Predictions of a model fitted to DFT

formula; functional; remark; result
Ru2B3 on Si(111), with segregated Be; ML-r2SCAN with HSE06 band edges; this method failed a lab check; Ec − EF at the interface 0.61 eV
non-crystalline gallium-tellurium-selenium (18 at.% Ga, 11 at.% Te and 71 at.% Se); ML-r2SCAN+rVV10; a learned potential made the glass; density 4.64 g/cm³